In place of calculations or measurements, all entries below give a machine-learned model's estimate of what the named method would yield. Some random noise has been added.

Method: estimated r2SCAN; property: segregation energy; structure: Ge on a host lattice site at the Si(001) face beneath a layer of Tl (remark: an idealized interface); value: about -0.2 eV.
Here the segregation energy per atom (most stable interface position minus a position inside the semiconductor) for Sn substituting for Si at the interface of Si(001) with an overlayer of Co (remark: an idealized interface) is given by estimated r2SCAN as about -1.30 eV.
For a single N interstitial at an interface site in the PtIn2 (relaxed from COD 9009697)/Si(001) stack (remark: an idealized interface), the segregation energy (best interface site versus semiconductor bulk, negative values favour pile-up) at the estimated r2SCAN level of theory is -2.6 eV.
For one Ta atom in an interstitial position at the boundary between Si(110) and a film of VGe2 (remark: an idealized interface), the segregation energy per dopant atom at the estimated r2SCAN level of theory is about -3.0 eV.
Evaluating the segregation energy for the Nb_i defect placed at the TiRh3-on-SiGe(110) interface (remark: an idealized interface) with estimated r2SCAN gives -1.7 eV.
Here the dopant segregation energy (best interface site relative to the semiconductor interior, negative if the interface is preferred) for an interstitial Zr atom at an interface site in the ZrGe/SiGe(001) stack (remark: an idealized interface) is given by estimated r2SCAN as about -3.1 eV.
For Se occupying one Si site at the interface that Si(110) forms with Sn (white tin) (remark: an idealized interface), the dopant segregation energy expected from estimated r2SCAN is -1.67 eV.
The estimated r2SCAN result for the interface segregation energy (lowest-energy interface site minus semiconductor bulk site) of As substituting for Si at the interface between BeAu and Si(111) (remark: an idealized interface) is about -0.50 eV.
The predicted segregation energy per atom (most stable interface position minus a position inside the semiconductor) for a single N atom replacing Si placed at the SrGe-on-Si(110) interface (remark: an idealized interface), using estimated r2SCAN, is -2.7 eV.
For the Pt (fcc)/Si(110) heterointerface hosting a single Zn atom replacing Si (remark: an idealized interface), the interface segregation energy (lowest-energy interface site minus semiconductor bulk site) at the estimated r2SCAN level of theory is -1.9 eV.
We report the estimated r2SCAN interface segregation energy for an interface between Y5Si3 and Ge(001) containing the B-on-Ge substitution (remark: an idealized interface) as -0.6 eV.
The estimated r2SCAN prediction for the segregation energy (final minus initial energy as the dopant leaves the semiconductor interior for the best interface site) of the amorphous Al0.5Ca0.5O0.91N0.23/Si3Ge(001) heterointerface hosting the Fe_i defect (remark: an idealized interface; a learned potential made the glass) is -0.85 eV.
Question: For one Pd atom in an interstitial position at the interface between HfN and SiGe(110) (remark: an idealized interface), what is the segregation energy (dopant energy at the best interface site minus that inside the semiconductor) in estimated r2SCAN? Answer: -1.6 eV.
For reference, the estimated r2SCAN segregation energy (best interface site versus semiconductor bulk, negative values favour pile-up) for a single Zn interstitial at the interface of Lu3Si5 on Ge(111) (remark: an idealized interface) is about -2.0 eV.
